Estimates, from a fitted model

# ML-estimated band gap [electronvolts]; ML-estimated thermal conductivity [W/(m K)]; ML-estimated Knoop hardness [GPa]
Tl2.4B0.6SbS3 is 1.87 0.418 0.76
Sm(LiS)3 is 3.16 2.27 2.52
Ca5Cd2Sb5Au is 0.74 0.93 2.60
SrZr0.9Mn0.1O3 is 3.49 3.81 9.6
LaV0.5Sb0.5O4 is 3.28 3.04 5.2
CaFeSe0.8Te0.2O is 1.62 2.33 3.12
N1.94P0.06H8PtCl6 is 2.60 1.32 0.81
BiFe0.1Co0.9O3 is 1.78 2.67 5.2